A fitted model's guesses (not simulated directly).

ML-r²SCAN+rVV10 predicts that Zn$_{4}$Sr$_{8}$Se$_{3}$S$_{9}$ [P6$_{3}$mc, no. 186] has an isotropic average of the lattice thermal conductivity tensor at 300 K without isotopic disorder (phonon Boltzmann equation, r2SCAN meta-GGA) of 1.93 W/mK.
ML-r²SCAN+rVV10 gives MnNa$_{2}$S$_{2}$ [Ibam, no. 72] (absolute temperature 300 K) a monoisotopic lattice thermal conductivity of 1.97 W/mK.